ML estimates for real and hypothetical materials (not first-principles results):

Calculations on a neutral cobalt vacancy in CoMn3P4 [#6] (Co-rich) with ML-DFT-r2SCAN yield a defect formation energy of 1.67 eV.